Output of a DFT surrogate for known or invented materials (not simulated directly)

[ML-r²SCAN] (11-20)-oriented Ir4Al3 surface in R-3: work function = 4.86 eV
[ML-r²SCAN] (112)-oriented LaRu2Si2 surface in I4/mmm: work function = 3.96 eV
[ML-r²SCAN] (110)-oriented ScMnAl4 surface in I4/mmm: work function = 4.20 eV
[ML-r²SCAN] (11-20)-oriented ScZr3Mn8 surface in R3m: work function = 3.88 eV
[ML-r²SCAN] La2Co5B4 in Fmmm, (012) surface: work function = 3.29 eV
[ML-r²SCAN] (110)-oriented NiPt2 surface in I4_1/acd: work function = 5.24 eV
[ML-r²SCAN] SrCu4 in I4/m, (121) surface: work function = 3.23 eV
[ML-r²SCAN] (10-10)-oriented Pt3Be2 surface in P-3m1: work function = 4.96 eV
[ML-r²SCAN] (0001)-oriented Nb2V3Ge surface in R-3m: work function = 4.10 eV
[ML-r²SCAN] (112)-oriented Gd2Co2Al surface in Immm: work function = 3.46 eV
[ML-r²SCAN] (0001)-oriented Cs2Pd2Hg surface in R-3m: work function = 1.76 eV
[ML-r²SCAN] (10-14)-oriented Zr2VNi3 surface in R-3m: work function = 3.75 eV